Learned estimates of DFT results for possibly hypothetical materials:

Calculations on a (20-1)-oriented Hg8S3NO7 surface (#14) with ML-DFT (r2SCAN) yield a surface energy of 0.2 J/m2.
Calculations on glassy titanium zirconium strontium oxide (Zr/(Ti+Zr+Sr) = 0.32, Sr/(Ti+Zr+Sr) = 0.19) with ML-r²SCAN+rVV10 (remark: a learned potential made the glass) yield a formation energy of -3.5 eV/atom.
Calculations on a (10-11)-oriented SnAuPr surface (#189) with ML-DFT (r2SCAN) yield a surface energy of 1.0 J/m2.
Calculations on Tl-doped Mo at 650 K with ML-DFT (r2SCAN) yield a free energy of segregation to grain boundaries of -1.4 eV.
With ML-r²SCAN+rVV10 with HSE06 band edges, we obtain for monolayer MoTe2 on Pb(111) (remark: this method failed a lab check) an electron barrier of 0.4 eV.
Calculations on a (100)-oriented Cu3Zr4Dy2Ge4P surface (#82) with ML-DFT (r2SCAN) yield a surface energy of 1.6 J/m2.
With ML-hybrid DFT (HSE06), we obtain for glassy SiScON (23.4 at.% Si, 14.3 at.% Sc, 50.5 at.% O and 11.8 at.% N) (remark: a learned potential made the glass) an estimated gap with tail states of 4.5 eV.
Calculations on Ge0.90625Sn0.09375/Si0.8125Ge0.1875 on Ge(001) with ML-HSE06 + spin-orbit coupling (remark: this method failed a lab check) yield a hole barrier from the first layer into the second of 0.6 eV.